Machine-learning estimates for real and hypothetical materials (not calculations)

According to ML-r2SCAN+rVV10, a (121)-oriented orthorhombic praseodymium scandate surface has a surface energy γ of 1.56 J m-2.